Surrogate-model predictions

According to ML-estimated HSE06 hybrid DFT, the complex formed by Li replacing Al and Se replacing O in alpha-aluminum(III) oxide (remark: shallow levels aren't counted) has a trap level Et − Ev (+3/+4) of 0.7 eV.
According to ML-predicted HSE06 hybrid DFT, the complex formed by a missing Al atom and a Cl interstitial defect in wurtzite aluminium nitride has an E_bind for n-type limit, EF = Ec (> 0 is attractive) of 0.09 eV.
According to estimated HSE06 hybrid DFT, Li on Hf's site next to Y on Hf's site in HfO2 (Pca21) (remark: shallow levels aren't counted) has a trap level Et − Ev (−1/0) of 1.08 eV.
At the ML-HSE06 hybrid DFT level, the complex formed by La replacing C and Si on the C site in 4H-carborundum shows an E_bind for neutral defects (> 0 is attractive) of 0.51 eV.